# Surrogate-model predictions for known or invented materials

Q: What does ML-r2SCAN give for the (001) surface of K3Ho(AsO4)2 (space group P21/m) (from the bulk band edges) (remark: 4f levels left out)?
A: The ionization potential (IP) is 5.9 eV.

Task: estimate the ML-HSE06 result for the (1 0 2) facet of HgBe3Te4 (mercury beryllium telluride) (space group I-42m, no. 121) (from the bulk band edges).
Answer: ionization potential (IP) 5.5 eV

Q: What does ML-HSE06 give for the (010) surface of CaY2Ag2O5 (space group P21/m) (from the bulk band edges)?
A: The ionization potential (IP) is 5.4 eV.

Q: What does ML-r2SCAN give for the (100) surface of Ag2AlBO4 (space group Pca21) (from the bulk band edges)?
A: The ionization potential (IP) is 5.8 eV.

Q: What does ML-r2SCAN give for the (10-11) facet of In3AlO6 (indium aluminum oxide) (space group R-3, no. 148) (from the bulk band edges)?
A: The ionization potential (IP) is 6.7 eV.

Q: What does ML-HSE06 give for the (0 1 0) facet of Ca2FP (space group Cmce, no. 64) (from the bulk band edges)?
A: The ionization potential (IP) is 3.2 eV.

Task: estimate the ML-r2SCAN result for the (2 1 1) facet of GeO6Si2 (space group Pnma, no. 62) (from the bulk band edges).
Answer: ionization potential (IP) 8.8 eV

Task: estimate the ML-r2SCAN result for the (1 1 1) facet of K2ScPuTe4 (potassium scandium plutonium telluride) (space group P2/m, no. 10) (from the bulk band edges).
Answer: ionization potential (IP) 4.3 eV

Task: estimate the ML-HSE06 result for the (11-26) surface of Pt3TiO8 (space group R-3m) (from the bulk band edges).
Answer: ionization potential (IP) 7.7 eV

Task: estimate the ML-HSE06 result for the (1 0 -1) facet of RbNaAgBr3 (rubidium sodium silver bromide) (space group P2/m, no. 10) (from the bulk band edges).
Answer: ionization potential (IP) 6.0 eV

Task: estimate the ML-HSE06 result for the (1 0 0) facet of monoclinic zinc molybdate (from the bulk band edges).
Answer: ionization potential (IP) 8.1 eV

Q: What does ML-r2SCAN give for the (10-10) facet of Br6NbO4Pr3 (space group P63/m, no. 176) (from the bulk band edges) (remark: 4f levels left out)?
A: The ionization potential (IP) is 7.9 eV.